MgHg₄Se₅ (space group I4̄, no. 82) by ML-r2SCAN+rVV10 -> predicted VBM–CBM gap 0.07 eV
Cs₃DyMgMoSe₇ (space group P1̄, no. 2) by ML-r2SCAN+rVV10 -> effective mass of holes 1.68 m₀
Co₂SrBr₆ (space group C2/m, no. 12) by ML-r2SCAN+U+rVV10 -> heat of formation -1.22 eV per atom
TiNi₇Hg₃ (space group P3̄, no. 147), (101̄0) surface by ML-DFT (PBEsol) -> surface energy σ 1.16 J m⁻²
Bi₂OSe₂ (space group C2/m, no. 12), (100) surface by ML-r2SCAN+D4 -> surface energy σ 0.19 J m⁻²
Cs₂Li₂P₂Se₆ (space group C2/m, no. 12) by ML-r2SCAN meta-GGA -> heat of formation -0.93 eV per atom
Os(0001)–1L PdSe₂ interface by ML-r2SCAN+rVV10 with HSE06 band edges (remark: this method failed a lab check) -> Schottky barrier height for electrons 1.10 eV
AlCrO₃ (space group R3̄, no. 148) by ML-r2SCAN+U (remark: without LO-TO splitting) -> ω_max(Γ) 726 cm-1